Compound & Theory & Remark & Density [g/cc] \\
\hline
amorphous Al67Y17La16 oxynitride with 14% N & ML-r2SCAN+rVV10 & a learned potential made the glass & 4.16 \\
amorphous Hf67Co33 & ML-r2SCAN & a learned potential made the glass & 13.16 \\
amorphous Zr75B25 & ML-r2SCAN & a learned potential made the glass & 6.25 \\
amorphous CaSiTiO$_{x}$ (Ca:Si:Ti = 49:47:4) & ML-r2SCAN+rVV10 & a learned potential made the glass & 2.83 \\
amorphous hafnium phosphorus tantalum oxide (P/(Hf+P+Ta) = 0.12, Ta/(Hf+P+Ta) = 0.05) & ML-r2SCAN+rVV10 & a learned potential made the glass & 8.40 \\
amorphous Fe–Si–P (83 at.% Fe, 5 at.% Si and 12 at.% P) & ML-r2SCAN & a learned potential made the glass & 7.18 \\
amorphous silicon tantalum aluminum oxide (Ta/(Si+Ta+Al) = 0.15, Al/(Si+Ta+Al) = 0.06) & ML-r2SCAN+rVV10 & a learned potential made the glass & 3.03 \\
amorphous Ni–Co–Ta (64 at.% Ni, 21 at.% Co and 15 at.% Ta) & ML-r2SCAN & a learned potential made the glass & 10.96 \\